Within ML-r2SCAN+rVV10, Cs2CeCu2Se4 (C2/m) is found to have a mean electron mass of 26 electron masses.
Zn4Zr4Lu2C7 (I-4) was studied in ML-DFT-r2SCAN, where its resistivity at 300 K equals 43 μΩ cm.
amorphous Sb25Ga43S32 was studied in ML-r2SCAN+rVV10 (remark: a learned potential made the glass), where its formation energy equals -0.3 eV/atom.
Within ML-r2SCAN+rVV10, ordered Cs0.5Na1.5Sn2S3(110) surface (P-1) is found to have an ionization potential of 4.1 eV.
Within ML-r2SCAN+rVV10, a bilayer of NbCoS4 (remark: this method failed a lab check) is found to have a work of separation of 0.35 J/m².
single-layer arsenene in contact with CuZn(110) was studied in ML-r2SCAN+rVV10, where its unrelaxed work of separation equals 0.9 J/m².
Within ML-r2SCAN, quasi-harmonic to first order, Ga3ZrLa (Cmcm) is found to have a mean linear thermal expansion at 300 K by r2SCAN of 11 10⁻⁶/K.
N on Se's site in ZnSe (F-43m) was studied in ML-DFT-HSE06 (remark: further charges may be stable), where its transition level above valence band (0/-1) equals 0.1 eV.
Within ML-DFT-r2SCAN, AgNiMgSi2 (P-1) is found to have a shear modulus of 38 GPa.
GaAsSbTeS glass (atomic ratio Ga:As:Sb:Te:S = 9:5:39:24:23) was studied in an ML model of a learned potential, where its density equals 5.3 g/cm³.
Cu3Au(111) bonded to Sc-terminated ScB2(0001) (aluminium diboride type) was studied in ML-r2SCAN+rVV10 (remark: this method failed a lab check), where its work of separation equals 3.5 J/m².
Within ML-DFT-HSE06, Cd3Ge2O7 (Ccce) is found to have a predicted band gap of 2.5 eV.
MoNb3La10O24 (C2/m) was studied in ML-DFT-r2SCAN, where its mean lattice thermal conductivity with one isotope of each element at 300 K by the Boltzmann equation in r2SCAN equals 4 W/(m K).
Within ML-DFT-r2SCAN, a neutral Os vacancy defect in NiOsHf2 (Fm-3m) (Os-rich regime) is found to have a defect formation energy of 1.8 eV.
Ge on As's site in As2SeS2 (P21/c) (in the growth that favours it most) was studied in ML-r2SCAN+rVV10 with HSE06 band edges (remark: further charges may be stable), where its formation energy with Fermi level in mid gap equals 0.9 eV.
Al8Fe4Mg(001) surface (C2/m) was studied in ML-DFT-r2SCAN, where its work function equals 4.0 eV.